Task: estimate the ML-r²SCAN result for Pd$_5$Sc$_6$Si [Cmmm, orthorhombic].
Answer: predicted VBM–CBM gap 0.0 eV

Task: estimate the ML-r²SCAN result for RhPaO4 [I4_1md, #109].
Answer: predicted VBM–CBM gap 1.3 eV

Q: What does ML-r²SCAN give for MnPdTi$_4$ [Cmmm, orthorhombic]?
A: The predicted VBM–CBM gap is 0.0 eV.

Q: What does ML-r²SCAN give for SiTi$_3$ [Pm$\bar{3}$n, cubic]?
A: The predicted VBM–CBM gap is 0.0 eV.

Q: What does ML-r2SCAN+rVV10 give for Ge$_3$Ni$_4$S$_{20}$Si$_2$V$_6$ [Pm, monoclinic]?
A: The predicted VBM–CBM gap is 0.1 eV.

Task: estimate the ML-r²SCAN result for Ca$_2$Ge$_4$La [Immm, orthorhombic].
Answer: predicted VBM–CBM gap 0.0 eV

Q: What does ML-LDA give for AuCu$_3$Zr$_4$ [Pmm2, orthorhombic]?
A: The predicted VBM–CBM gap is 0.0 eV.

Task: estimate the ML-optB86b-vdW result for CsMgP [P2/c].
Answer: predicted VBM–CBM gap 1.3 eV

Q: What does ML-r2SCANh give for Al$_{13}$Bi$_3$Sb$_{10}$SrTe [P3m1, trigonal]?
A: The predicted VBM–CBM gap is 1.3 eV.

Q: What does ML-r2SCAN+rVV10 give for BrMgSbSe$_2$ [C2/m, monoclinic]?
A: The predicted VBM–CBM gap is 1.7 eV.

Q: What does ML-r2SCAN+rVV10 give for C$_{12}$H$_{16}$CdN$_2$O$_8$ [C2/m, monoclinic]?
A: The predicted VBM–CBM gap is 3.4 eV.

Task: estimate the ML-r2SCAN+rVV10 result for Ba$_2$O$_7$Sb$_2$ [Imm2, orthorhombic].
Answer: predicted VBM–CBM gap 1.6 eV

Task: estimate the ML-r²SCAN result for AgC$_2$S$_6$Y [C2/c, monoclinic].
Answer: predicted VBM–CBM gap 2.1 eV

Task: estimate the ML-r2SCAN+rVV10 result for BiCuS$_2$ [P3$_1$21, trigonal].
Answer: predicted VBM–CBM gap 0.7 eV

Q: What does ML-r²SCAN give for Mg$_3$N$_3$Y [R$\bar{3}$m, rhombohedral]?
A: The predicted VBM–CBM gap is 2.1 eV.

Task: estimate the ML-r²SCAN result for Ba$_3$O$_{11}$Tl$_2$W$_2$ [P2$_1$, monoclinic].
Answer: predicted VBM–CBM gap 1.7 eV